Surrogate-model predictions

estimated DFT-r2SCAN run on CdTe, interstitial Ti (Ti_i) diffusion, 3+ charge state finished: migration barrier = 1.13 eV
ML-predicted DFT-r2SCAN run on fluorite-type NiSi2, interstitial H (H_i) diffusion finished: migration barrier = 0.49 eV
estimated DFT-HSE06 run on tetragonal O2Zr, vacancy-assisted diffusion of substitutional C on O sites, 2- charge state finished: migration barrier = 2.83 eV
ML-estimated DFT-HSE06 run on Si, vacancy-assisted diffusion of substitutional Bi on Si sites, 2- charge state finished: migration barrier = 1.84 eV